ML-r²SCAN gives the Sr_Pt + Pt_Sr antisite pair in Sr₃Pt₂In₂ in Pbcm (charge: 0) an antisite pair formation energy (nearby sites) of 2.68 eV.
ML-r²SCAN predicts that Sc and C on each other's sites in Sc2Hf4C7 in I4/mmm (charge: 0) has an antisite pair formation energy (nearby sites) of 5.58 eV.
ML-r²SCAN gives the Ga_Ru + Ru_Ga antisite pair in HfRu₅Ga₄ in P4/mmm (charge: 0) an antisite pair formation energy (nearby sites) of 1.36 eV.
ML-r²SCAN predicts that Cu and Ti on each other's sites in CuTiO3 in R-3 (charge: 0) has an antisite pair formation energy (nearby sites) of 1.52 eV.
ML-r²SCAN predicts that the Cd_Sn + Sn_Cd antisite pair in orthorhombic perovskite cadmium metastannate (charge: 0) has an antisite pair formation energy (nearby sites) of 1.83 eV.
ML-r²SCAN gives the Eu_O + O_Eu antisite pair in PrEu₂O₃ in P-3m1 (charge: 0) an antisite pair formation energy (nearby sites) of 7.57 eV.
ML-r²SCAN predicts that Tl and Pd on each other's sites in NiPd11Tl4H3 in P4/mmm (charge: 0) has an antisite pair formation energy (nearby sites) of 1.41 eV.
ML-r²SCAN gives the Ga_Ir + Ir_Ga antisite pair in LaIrGa in Pnma (charge: 0) an antisite pair formation energy (nearby sites) of 1.03 eV.